Machine-learning estimates, not calculations

estimated HSE06 predicts that the complex formed by substitutional beryllium on the indium site and substitutional silicon on the indium site in bixbyite In$_2$O$_3$ (remark: shallow levels aren't counted) has a trap level E$_t$ − E$_v$ (2+/+) of 0.89 eV.

surrogate HSE06 predicts that the complex formed by selenium on a lattice site and interstitial chlorine in diamond-cubic Ge [Fd$\bar{3}$m] (remark: shallow levels aren't counted) has a trap depth E$_c$ − E$_t$ (2+/+) of 0.74 eV.

surrogate HSE06 gives the complex formed by substitutional silicon on the oxygen site and interstitial iron in m-ZrO$_2$ an E$_{bind}$ (Si$_{O}^{6+}$ + Fe$_{i}^{+}$ -> (Si$_{O}$–Fe$_{i}$)$^{7+}$, energy released on pairing) of -0.6 eV.

ML-estimated HSE06 gives the complex formed by substitutional carbon on the arsenic site and substitutional lithium on the gallium site in zinc-blende GaAs [F$\bar{4}$3m] an E$_{bind}$ (neutral defects, energy released on pairing) of 0.26 eV.

ML-estimated HSE06 gives the complex formed by substitutional sodium on the gallium site and substitutional zinc on the gallium site in beta-Ga$_2$O$_3$ an E$_{bind}$ (Na$_{Ga}^{0}$ + Zn$_{Ga}^{-}$ -> (Na$_{Ga}$–Zn$_{Ga}$)$^{-}$, energy released on pairing) of 0.46 eV.

ML-HSE06 gives the complex formed by substitutional antimony on the silicon site and interstitial sodium in β-SiC an E$_{bind}$ (neutral defects, energy released on pairing) of -0.41 eV.

surrogate HSE06 predicts that C on O's site next to Li on Si's site in α-quartz SiO2 [P3221] (remark: shallow levels aren't counted) has a trap level E$_t$ − E$_v$ (3-/5-) of 7.42 eV.

ML-predicted HSE06 gives the complex formed by substitutional indium on the tungsten site and substitutional lithium on the tungsten site in 2H-WS$_2$ [P6$_3$/mmc] an E$_{bind}$ (In$_{W}^{-}$ + Li$_{W}^{0}$ + h⁺ -> (In$_{W}$–Li$_{W}$)$^{0}$, energy released on pairing) of 0.89 eV.

surrogate HSE06 gives the complex formed by substitutional gold on the germanium site and interstitial oxygen in zinc-blende SiGe (an ordered alloy) an E$_{bind}$ (Au$_{Ge}^{-}$ + O$_{i}^{0}$ -> (Au$_{Ge}$–O$_{i}$)$^{-}$, energy released on pairing) of 0.58 eV.

estimated HSE06 gives the complex formed by substitutional tin on the aluminum site and substitutional yttrium on the aluminum site in wurtzite AlN (remark: shallow levels aren't counted) a trap level E$_t$ − E$_v$ (+/-) of 4.37 eV.

estimated HSE06 predicts that the complex formed by interstitial hydrogen and interstitial lithium in beta-Si$_3$N$_4$ (remark: shallow levels aren't counted) has a trap level E$_t$ − E$_v$ (2+/0) of 2.33 eV.

ML-HSE06 predicts that the complex formed by interstitial manganese and an oxygen self-interstitial in monoclinic HfO$_2$ (remark: shallow levels aren't counted) has a trap level E$_t$ − E$_v$ (+/0) of 2.43 eV.

surrogate HSE06 predicts that the complex formed by substitutional lanthanum on the indium site and substitutional tin on the gallium site in CuAu-I ordered InGaAs$_2$ [P$\bar{4}$m2] (an ordered alloy) has an E$_{bind}$ (La$_{In}^{0}$ + Sn$_{Ga}^{+}$ -> (La$_{In}$–Sn$_{Ga}$)$^{+}$, energy released on pairing) of -0.03 eV.

ML-r2SCAN predicts that oxygen-vacancy-assisted migration of oxygen-site sulfur in GeO$_2$ [P4$_2$/mnm] (rutile, 2+ charge state) has a migration barrier of 2.52 eV.

ML-predicted HSE06 predicts that Sr on B's site next to Ti on B's site in h-BN [P63/mmc] (remark: shallow levels aren't counted) has a trap level E$_t$ − E$_v$ (2+/+) of 0.68 eV.

ML-HSE06 predicts that the complex formed by interstitial fluorine and interstitial iron in wurtzite GaN [P6$_3$mc] has an E$_{bind}$ (F$_{i}^{0}$ + Fe$_{i}^{2+}$ -> (F$_{i}$–Fe$_{i}$)$^{2+}$, energy released on pairing) of 1.4 eV.